Properties predicted by machine learning for materials that may not exist (not calculations).

crystal, space group, case, functional, remark, result
Ca2YUO6, "P2_1/c, No. 14", -, ML-r2SCAN+U and HSE06, -, ε(0) 20.5
I4/mmm Ba4Sb2O(101)/Pnma Sr3SiO(010) interface, -, -, ML-r2SCAN+rVV10, this method failed a lab check, work of separation (WoS) 1.05 J/m²
Bi3SbTe6, "P2_1/m, No. 11", Nd(Sb), ML-HSE, further charges may be stable; 4f levels left out, transition level ε(1+/0) measured from the VBM 0.03 eV
W2SiO6, "P2_1/c, No. 14", -, ML-r²SCAN, -, intraband plasma frequency 1.39 eV
"interface of β-Ga2O3 with β-Al0.5In0.5GaO3, coherently strained to (−201)-oriented β-Al0.5Ga1.5O3", -, -, an ML model of a dielectric-dependent hybrid + spin-orbit coupling, this method failed a lab check, conduction band offset of β-Al0.5In0.5GaO3 with respect to β-Ga2O3 0.04 eV
NaDy2TaO6, "P2_1/c, No. 14", -, ML-HSE, -, ion-clamped dielectric constant 3.75
Ta2AlC deposited on InGaP2(110), -, -, ML-r²SCAN, -, interface energy per unit area 0.48 J/m²
Mo2Br3F5, Pca21, -, ML-r2SCAN+U, -, m_e* 14.3 mₑ